ML-r2SCAN+rVV10 gives HfSe2 monolayer on a ZrC(100) electrode a work of separation without relaxation of 0.69 J m-2.
ML-r2SCAN+rVV10 gives MoS2 monolayer on a W(100) electrode a work of separation without relaxation of 2.83 J m-2.
ML-r2SCAN+rVV10 gives PtTe2 monolayer on a Mo(111) electrode a work of separation without relaxation of 2.62 J m-2.
ML-r2SCAN+rVV10 predicts that SnS monolayer on a Re(0001) electrode has a work of separation without relaxation of 2.66 J m-2.
ML-r2SCAN+rVV10 predicts that GaS monolayer on a Pt(110) electrode has a work of separation without relaxation of 1.27 J m-2.
ML-r2SCAN+rVV10 gives SnO monolayer on an Al(100) electrode a work of separation without relaxation of 0.51 J m-2.
ML-r2SCAN+rVV10 predicts that monolayer BiOBr on Au(100) has a work of separation without relaxation of 0.41 J m-2.
ML-r2SCAN+rVV10 predicts that PbI2 monolayer on an Ir(110) electrode has a work of separation without relaxation of 1.34 J m-2.
ML-r2SCAN+rVV10 gives monolayer Bi2Te3 on Bi(01-12) a work of separation without relaxation of 0.35 J m-2.
ML-r2SCAN+rVV10 predicts that PtS2 monolayer on a VSe2 electrode has a work of separation without relaxation of 0.30 J m-2.
ML-r2SCAN+rVV10 predicts that SnO monolayer on a ZrC(100) electrode has a work of separation without relaxation of 0.57 J m-2.
ML-r2SCAN+rVV10 gives ZrSe2 monolayer on a Rh(100) electrode a work of separation without relaxation of 1.70 J m-2.
ML-r2SCAN+rVV10 gives MoS2 monolayer on a TaN(110) electrode a work of separation without relaxation of 1.71 J m-2.
ML-r2SCAN+rVV10 gives monolayer GaS on Fe(110) a work of separation without relaxation of 1.14 J m-2.
ML-r2SCAN+rVV10 predicts that PdSe2 monolayer on a HfSiS electrode has a work of separation without relaxation of 0.27 J m-2.
ML-r2SCAN+rVV10 predicts that BiOI monolayer on a Tl(10-10) electrode has a work of separation without relaxation of 0.32 J m-2.
ML-r2SCAN+rVV10 predicts that BiOCl monolayer on a RuO2(110) electrode has a work of separation without relaxation of 0.43 J m-2.
ML-r2SCAN+rVV10 gives antimonene monolayer on a Pd(100) electrode a work of separation without relaxation of 2.37 J m-2.
ML-r2SCAN+rVV10 gives h-BN monolayer on a NbC(100) electrode a work of separation without relaxation of 0.41 J m-2.
ML-r2SCAN+rVV10 gives antimonene monolayer on an AuAl2(111) electrode a work of separation without relaxation of 0.87 J m-2.
ML-r2SCAN+rVV10 gives antimonene monolayer on an Os(0001) electrode a work of separation without relaxation of 1.84 J m-2.
ML-r2SCAN+rVV10 predicts that MoSe2 monolayer on a Zr(10-10) electrode has a work of separation without relaxation of 2.26 J m-2.
ML-r2SCAN+rVV10 predicts that GaS monolayer on an Os(0001) electrode has a work of separation without relaxation of 1.03 J m-2.
ML-r2SCAN+rVV10 gives monolayer MoSSe (Se side down) on Au(100) a work of separation without relaxation of 0.73 J m-2.
ML-r2SCAN+rVV10 gives PdSe2 monolayer on an Ag(100) electrode a work of separation without relaxation of 1.00 J m-2.
ML-r2SCAN+rVV10 gives MoTe2 monolayer on a Rh(110) electrode a work of separation without relaxation of 1.76 J m-2.
ML-r2SCAN+rVV10 gives monolayer BiOI on PdBi2 a work of separation without relaxation of 0.29 J m-2.
ML-r2SCAN+rVV10 predicts that PbI2 monolayer on a P(111) electrode has a work of separation without relaxation of 0.23 J m-2.
ML-r2SCAN+rVV10 gives MoS2 monolayer on a Cu3Au(111) electrode a work of separation without relaxation of 0.84 J m-2.
ML-r2SCAN+rVV10 predicts that MoSe2 monolayer on a Mg(10-10) electrode has a work of separation without relaxation of 0.55 J m-2.
ML-r2SCAN+rVV10 predicts that ZrSe3 monolayer on a WSi2(110) electrode has a work of separation without relaxation of 1.57 J m-2.
ML-r2SCAN+rVV10 gives MoSSe monolayer (S side down) on a HfTe2 electrode a work of separation without relaxation of 0.26 J m-2.